Task: estimate the ML-r²SCAN result for a dilute Si solute in Mo (Im-3m).
Answer: dissolution energy from the elemental solute -0.54 eV

Task: estimate the ML-r²SCAN result for La5Mg3Si5Ag2Ir (C2/m, monoclinic).
Answer: predicted energy gap 0.00 eV